Machine-learning estimates, not calculations

[ML-predicted r2SCAN+rVV10] P63/mmc Be(10-10) on Pnnm Pd2B(010): work of separation = 2.89 J/m²
[ML-predicted r2SCAN+rVV10] Pnnm CuSe2 (010)/P-4m2 CdZnTe2 (100) [zincblende (110)] stack (remark: this method failed a lab check: work of separation): work of separation = 0.28 J/m²
[ML-predicted r2SCAN+rVV10] Cmcm Fe3Al2Si4 (010)/Pm-3m Sc3InN (110) stack: work of separation = 2.85 J/m²
[ML-predicted r2SCAN+rVV10] Pm-3m LaPd3(110) on P63/m Nb3Te4(10-10): work of separation = 1.89 J/m²
[ML-predicted r2SCAN+rVV10] Cmcm HfSi2(010) on Pnma Sr3SiO(010) (remark: this method failed a lab check: work of separation): work of separation = 1.64 J/m²
[ML-predicted r2SCAN+rVV10] Co (0001)/valentinite-structured Sb2O3 (100) interface (remark: this method failed a lab check: a work of adhesion's change between two substrates): work of separation = 0.67 J/m²
[ML-predicted r2SCAN+rVV10] P6_3/mmc Ti3SiC2 (10-12)/Pm-3m TiRe (100) stack: work of separation = 5.39 J/m²
[ML-predicted r2SCAN+rVV10] Fm-3m HgF2(110) on Amm2 BaTiO3(010): work of separation = 2.21 J/m²
[ML-predicted r2SCAN+rVV10] P4_2/mnm RuO2 (110)/F-43m BeSe (110) stack (remark: this method failed a lab check: work of separation): work of separation = 1.23 J/m²
[ML-predicted r2SCAN+rVV10] P6_3/mcm Hf5Ge3 (0001)/P-3m1 La2O2S (0001) stack (remark: this method failed a lab check: work of separation): work of separation = 1.69 J/m²
[ML-predicted r2SCAN+rVV10] Pnma Ni2Ge (001)/P6_3/mmc Mg (10-11) stack: work of separation = 2.98 J/m²
[ML-predicted r2SCAN+rVV10] Pm-3m SrHg (100)/P-3m1 SrMg2N2 (10-11) stack (remark: this method failed a lab check: work of separation): work of separation = 0.83 J/m²